ML estimates for materials that may not exist (not simulated directly).

[ML-r2SCAN+rVV10 shifted to the HSE06 gap] Cs2HgCl2F2 in I4/mmm: photon energy hν at the 10 per micron onset of direct absorption = 5.17 eV
[ML-r2SCAN shifted to the HSE06 gap] nickel thioindate (NiIn2S4) in Cccm: photon energy hν at the 10 per micron onset of direct absorption = 3.00 eV
[ML-r2SCAN+rVV10 shifted to the HSE06 gap] AlAsS3 in Cmc21: photon energy hν at the 10 per micron onset of direct absorption = 2.82 eV
[ML-r2SCAN shifted to the HSE06 gap] KCaAs3O9 in P42nm: photon energy hν at the 10 per micron onset of direct absorption = 5.80 eV
[ML-r2SCAN+rVV10 shifted to the HSE06 gap] magnesium closo-dodecaborate (MgB12H12) in P-1: photon energy hν at the 10 per micron onset of direct absorption = 6.76 eV
[ML-r2SCAN+U shifted to the HSE06 gap] Bi2MnTiO6 in P21: photon energy hν at the 10 per micron onset of direct absorption = 4.01 eV
[ML-r2SCAN shifted to the HSE06 gap] AgBiWMoO8 in I-4: photon energy hν at the 10 per micron onset of direct absorption = 4.07 eV
[ML-r2SCAN shifted to the HSE06 gap] lead zirconate titanate 50/50 (Pb2ZrTiO6) in Pmc21: photon energy hν at the 10 per micron onset of direct absorption = 4.50 eV